Surrogate-model predictions

formula  space group  system  functional  remark  charge-state transition level (3+/2+) referenced to the VBM [eV]
HfO2  Pca21  interstitial Cu next to interstitial Ni  ML-predicted HSE06  shallow levels aren't counted  2.27